Machine-learning estimates, not calculations

We ran ML-predicted r²SCAN+rVV10 on Pnma Ni3B(010) on P-6m2 WN(10-10) and found that its ideal work of separation is 2.9 J/m². When the Mo3B2(201)/PtGe2(010) interface is calculated with ML-predicted r²SCAN+rVV10, the ideal work of separation is 3.1 J/m². We ran ML-predicted r²SCAN+rVV10 on the Zr3Si(100)/tetragonal BaTiO3(100) interface (remark: this method failed a lab check: work of separation) and found that its ideal work of separation is 3 J/m². When the hexagonal NbN(10-10)/VNi3(101) interface is calculated with ML-predicted r²SCAN+rVV10, the ideal work of separation is 3.8 J/m². We ran ML-predicted r²SCAN+rVV10 on Fm-3m NiSi2(110) on R3c LiNbO3(11-20) (remark: this method failed a lab check: work of separation) and found that its ideal work of separation is 1.2 J/m². When the Hf2Si(101)/InGaN2(010) [wurtzite (10-10)] interface is calculated with ML-predicted r²SCAN+rVV10 (remark: this method failed a lab check: work of separation), the ideal work of separation is 2.7 J/m². We ran ML-predicted r²SCAN+rVV10 on the Sb2Se3(100)/rhombohedral BaTiO3(11-20) interface and found that its ideal work of separation is 0.5 J/m². When P2/c ZnWO4(110) on R-3m MgB9N(10-11) is calculated with ML-predicted r²SCAN+rVV10, the ideal work of separation is 2.3 J/m². When the TaSb2(20-1)/Er(10-10) interface is calculated with ML-predicted r²SCAN+rVV10, the ideal work of separation is 2.5 J/m². When rutile-type GeO2(100) covered by V(110) is calculated with ML-predicted r²SCAN+rVV10 (remark: this method failed a lab check: a work of adhesion's change between two substrates), the ideal work of separation is 5 J/m². When the ScNiSb(110)/Cu2SiSe3(010) interface is calculated with ML-predicted r²SCAN+rVV10, the ideal work of separation is 1.5 J/m². We ran ML-predicted r²SCAN+rVV10 on P4/mbm Mo3B2(100) on Fm-3m NbN(100) and found that its ideal work of separation is 4.6 J/m². We ran ML-predicted r²SCAN+rVV10 on the Rh(111)/La4Ti3O12(0001) interface (remark: this method failed a lab check: work of separation) and found that its ideal work of separation is 1.4 J/m². When the Nb3Au(110)/TiSi(110) interface is calculated with ML-predicted r²SCAN+rVV10, the ideal work of separation is 4.8 J/m². We ran ML-predicted r²SCAN+rVV10 on the CaAgAs(10-10)/AlTaO4(001) interface and found that its ideal work of separation is 1 J/m². We ran ML-predicted r²SCAN+rVV10 on the Ni2Ge(100)/Ta2C(10-10) interface and found that its ideal work of separation is 4.5 J/m². When R3m Sb2TeSe2(0001) on Fm-3m ThO2(111) is calculated with ML-predicted r²SCAN+rVV10, the ideal work of separation is 0.4 J/m². We ran ML-predicted r²SCAN+rVV10 on the CaCd2As2(0001)/CdF2(111) interface and found that its ideal work of separation is 0.5 J/m². We ran ML-predicted r²SCAN+rVV10 on the AuSn(10-10)/TiSi2(010) [Cmcm] interface and found that its ideal work of separation is 2.1 J/m². When the WP2(010)/Ca2SiO4(110) interface is calculated with ML-predicted r²SCAN+rVV10 (remark: this method failed a lab check: work of separation), the ideal work of separation is 0.4 J/m². We ran ML-predicted r²SCAN+rVV10 on the Ta5Ge3(101)/ferroelectric orthorhombic HfO2(210) interface (remark: this method failed a lab check: work of separation) and found that its ideal work of separation is 2 J/m². We ran ML-predicted r²SCAN+rVV10 on the YSb(100)/TlBiS2(01-12) interface (remark: this method failed a lab check: work of separation) and found that its ideal work of separation is 0.6 J/m². We ran ML-predicted r²SCAN+rVV10 on P4/mmm TiAl(110) on Fm-3m KBr(100) (remark: this method failed a lab check: work of separation) and found that its ideal work of separation is 0.3 J/m². When P63/mmc Ta2GaC(0001) on P4/nmm InBi(102) is calculated with ML-predicted r²SCAN+rVV10, the ideal work of separation is 2.3 J/m². We ran ML-predicted r²SCAN+rVV10 on the CaMoO4(112)/SiO2(001) [P41212] interface and found that its ideal work of separation is 1.8 J/m². We ran ML-predicted r²SCAN+rVV10 on the Ti2AlN(0001)/MgAl2Se4(0001) interface (remark: this method failed a lab check: work of separation) and found that its ideal work of separation is 1.4 J/m². We ran ML-predicted r²SCAN+rVV10 on Fddd Sc2S3(001) on F-43m AlSb(100) and found that its ideal work of separation is 0.8 J/m². When the Co3O4(100)/Ba2SnO4(001) interface is calculated with ML-predicted r²SCAN+rVV10, the ideal work of separation is 1.7 J/m². We ran ML-predicted r²SCAN+rVV10 on the Ti2GaC(0001)/Zr2Si(101) interface and found that its ideal work of separation is 3.5 J/m². We ran ML-predicted r²SCAN+rVV10 on the VTc(100)/DyH2(110) interface and found that its ideal work of separation is 2.7 J/m². We ran ML-predicted r²SCAN+rVV10 on I-42d AgGaTe2(110) on Fm-3m Mg2Si(110) and found that its ideal work of separation is 1.4 J/m². When Pm-3m LuPd(110) on Fm-3m Ir(100) is calculated with ML-predicted r²SCAN+rVV10, the ideal work of separation is 4.6 J/m².